Properties predicted by machine learning for known or invented materials.

At the ML-r2SCAN level, Rb2PdO3 (No. 36) shows an isotopically pure average lattice thermal conductivity at 300 K (r2SCAN, BTE) of 1.6 W/m·K.

According to ML-r2SCAN+U, Ag2CuGaO4 (No. 10) (at T = 300 K) has a κ_lat without phonon-isotope scattering of 24 W/m·K.

At the ML-r2SCAN level, SrY2CdSb2O10 (No. 227) shows an isotopically pure average lattice thermal conductivity at 300 K (r2SCAN, BTE) of 3.1 W/m·K.

At the ML-r2SCAN level, K3Cu2Ag3Se2S2 (P-1) (at 300 K) shows a κ_lat without phonon-isotope scattering of 0.5 W/m·K.

According to ML-r2SCAN, Na2In2GeS6 (No. 9) (at T = 300 K) has a κ_lat without phonon-isotope scattering of 0.7 W/m·K.

According to ML-r2SCAN+rVV10, MgCd2Te3 (No. 136) (at T = 300 K) has a κ_lat without phonon-isotope scattering of 2.5 W/m·K.

At the ML-r2SCAN+rVV10 level, BaSrInBiO5 (P21/c) shows an isotopically pure average lattice thermal conductivity at 300 K (r2SCAN, BTE) of 2.1 W/m·K.

According to ML-r2SCAN, Ba3Sr4O7 (Immm) (temperature: 300) has an isotopically pure average lattice thermal conductivity at 300 K (r2SCAN, BTE) of 2.3 W/m·K.

According to ML-r2SCAN+rVV10, AgZn2GaSe4 (No. 121) has an isotopically pure average lattice thermal conductivity at 300 K (r2SCAN, BTE) of 3.1 W/m·K.

According to ML-r2SCAN+rVV10, Ba2TeF2 (No. 164) has an isotopically pure average lattice thermal conductivity at 300 K (r2SCAN, BTE) of 4 W/m·K.

According to ML-r2SCAN, CaAlO(BO3) (No. 37) has an isotopically pure average lattice thermal conductivity at 300 K (r2SCAN, BTE) of 4 W/m·K.

At the ML-r2SCAN+rVV10 level, CaZnGaAs2 (No. 33) (temperature: 300) shows an isotopically pure average lattice thermal conductivity at 300 K (r2SCAN, BTE) of 2.3 W/m·K.

According to ML-r2SCAN+rVV10, Mg3VS4 (Pm-3m) (at 300 K) has a κ_lat without phonon-isotope scattering of 21 W/m·K.

At the ML-r2SCAN+rVV10 level, Mg2Ag2Te3 (No. 1) shows an isotopically pure average lattice thermal conductivity at 300 K (r2SCAN, BTE) of 0.6 W/m·K.

At the ML-r2SCAN level, Si7Se12S2 (No. 82) (at T = 300 K) shows a κ_lat without phonon-isotope scattering of 1.0 W/m·K.

At the ML-r2SCAN level, KNa2Mn3Sb3O15 (No. 5) (at T = 300 K) shows a κ_lat without phonon-isotope scattering of 5 W/m·K.

At the ML-r2SCAN level, InGa2ScS6 (No. 119) (at T = 300 K) shows a κ_lat without phonon-isotope scattering of 5 W/m·K.

According to ML-r2SCAN, RbBa2AlO4 (No. 2) has an isotopically pure average lattice thermal conductivity at 300 K (r2SCAN, BTE) of 1.1 W/m·K.

According to ML-r2SCAN, SbO(AsO4) (No. 19) (at T = 300 K) has a κ_lat without phonon-isotope scattering of 6 W/m·K.

At the ML-r2SCAN level, CeTi3S8 (No. 2) (at T = 300 K) shows a κ_lat without phonon-isotope scattering of 2.3 W/m·K.

According to ML-r2SCAN+rVV10, NaLiTl4Ru2Cl12 (No. 4) (at T = 300 K) has a κ_lat without phonon-isotope scattering of 0.3 W/m·K.

According to ML-r2SCAN, ScSbO4 (No. 147) has an isotopically pure average lattice thermal conductivity at 300 K (r2SCAN, BTE) of 14 W/m·K.

According to ML-r2SCAN+rVV10, K5SnP3 (P21/c) (temperature: 300) has an isotopically pure average lattice thermal conductivity at 300 K (r2SCAN, BTE) of 0.6 W/m·K.

According to ML-r2SCAN, SrCaBN2I (No. 160) (at T = 300 K) has a κ_lat without phonon-isotope scattering of 4 W/m·K.